Rough figures, taken from calculations and perturbed at random.

Note that the approximate HSE06 migration energy barrier along the [0 0 1] direction for helium interstitial migration in α-quartz silicon(IV) oxide (P3_221, charge state 0) is 0.50 eV.
The approximate r²SCAN+rVV10 prediction for the work of separation of Zr(0001) on Li2SiO3(100) (lithium metasilicate structure) (remark: this method failed its lab check) is about 1.4 J m-2.
Entry for As-doped a-Ti0.50Si0.50/Si contact sample 11 (dopant on Si site 1, layer 1, coordination: 3 Ti + 3 Si): approximate r²SCAN (VASP, relaxed, force limit: 0.01) dopant segregation energy referenced to the bulk = about -0.7 eV.
For the dopant segregation energy (interface minus Si bulk) of Al substituting for Ge or Si at the Si0.75Ge0.25/Si(110) heterointerface (1.19×10¹⁴ atoms/cm²) (remark: the alloy is an ordered stand-in), approximate r2SCAN yields -0.2 eV.
Estimated barrier to long-range migration in three dimensions for Mn migration by the interstitial mechanism in Y2O3 (Ia-3, bixbyite, charge +3, unpaired electrons: 4) (remark: r2SCAN's barrier changed by -0.33 eV from the smaller supercell to the larger, so it may not be converged in the cell's size) (approximate HSE06): about 0.7 eV.
Turning to a Pd/Ge(111) Schottky junction, the approximate r²SCAN with HSE06 band edges ΦBp amounts to about 0.1 eV.
In the case of interstitial H at the GaAs/Ge(001) interface (0.78×10¹⁴ atoms/cm²) (remark: another sort of site lies lower), the interfacial segregation energy relative to bulk GaAs from approximate r2SCAN is -0.52 eV.
Turning to Ti on Al's site next to Y on Al's site in α-Al2O3 (R-3c), the approximate r2SCAN E_bind (positive = bound) for Ti(Al)^1+ + Y(Al)^0 -> (Ti(Al)-Y(Al))^1+ amounts to -0.01 eV.
For a system consisting of Sb substituting for Si in plane 4 (site 1, 4 Si neighbors) at the a-Ti0.50Si0.50/Si interface, sample 9, the approximate r²SCAN (VASP, relaxed) dopant segregation energy referenced to the bulk is 0.06 eV.
Note on Sn for Si in plane 3 (site 1, with 4 Si as neighbours) at a contact of amorphous Hf0.50Si0.50 on Si, sample 3: electron SBH shift with approximate r²SCAN (VASP, relaxed, spin orbit: False) is about -0.04 eV.
According to approximate r2SCAN, the relative energy of the most stable configuration found at 3.45 Å separation (q = 0, closest pair set to zero) for the (N(O)–As(Ge)) defect complex in rutile germanium(IV) oxide (P4_2/mnm) equals about 0.5 eV.
